# Values estimated by a neural network for real and hypothetical materials (not calculations)

compound, space group, system, theory, remark, result
LiZr₂S₄ (lithium zirconium sulfide), "P1̄, triclinic", -, ML-DFT-r2SCAN, -, absorption of a small sphere in water (700 to 1350 nm) 10.0 μm²/μm³
C30H22Cl2TlN2O12, P-1, -, ML-r2SCAN+rVV10 shifted to the HSE06 gap, -, onset of direct absorption at 10 per μm 2.90 eV
PdO2, R-3m, -, ML-r2SCAN+rVV10, -, hole mass (along c) 5.0 m_e
TbNi₄P₁₂ (terbium nickel phosphide), "Im3̄, cubic", -, ML-DFT-r2SCAN, -, reflectance (dip in reflectance) 44.2 %
Ba₇Sr₇Mg₃Pb₃N₄, "Pmna, orthorhombic", -, ML-DFT-r2SCAN, -, mean phonon frequency 128 cm-1
Sn-Mg compound Sn₆Mg₇, "Pbam, orthorhombic", -, ML-DFT-r2SCAN, -, interband ε2 (1 eV) 47.3
KCaHS, R3m, F on S's site, ML-r2SCAN with HSE06 band edges, further charges may be stable, transition level below conduction band (+1/0) 0.72 eV
Hf₁₆B₃₁C, "P6̄m2, hexagonal", -, ML-DFT-r2SCAN, -, magnetic moment 0.000 μB per atom